compound	symmetry	functional	result
tetragonal Mg3FeTaO7	No. 107	ML-r²SCAN+U and HSE06	largest shear component of the piezoelectric strain tensor 9.6 pC/N
RbB5O8	P21/c	ML-r2SCAN	splitting between the lowest and second-lowest conduction bands 0.74 eV